Compound	Method	Remark	Mass per unit volume [g/cm3]
amorphous Nb0.54Al0.19Bi0.15W0.12O2.22	ML-r2SCAN+rVV10	a learned potential made the glass	4.94
amorphous Si0.53B0.42P0.05O1.81	ML-r2SCAN+rVV10	a learned potential made the glass	2.07
amorphous Si0.5Ca0.5O1.5	ML-r2SCAN+rVV10	a learned potential made the glass	2.80
amorphous Ge0.13Sb0.16Te0.46Se0.25	ML-r2SCAN+rVV10	a learned potential made the glass	5.29
amorphous Al0.62P0.21Si0.09K0.08O1.68	ML-r2SCAN+rVV10	a learned potential made the glass	2.66
amorphous Ti0.46Hf0.44Ba0.1O1.9	ML-r2SCAN+rVV10	a learned potential made the glass	6.51
amorphous Zr38Ti34B15Nb13 oxide	ML-r2SCAN+rVV10	a learned potential made the glass	4.47
amorphous Si0.44Zr0.28Ti0.28O2	ML-r2SCAN+rVV10	a learned potential made the glass	3.50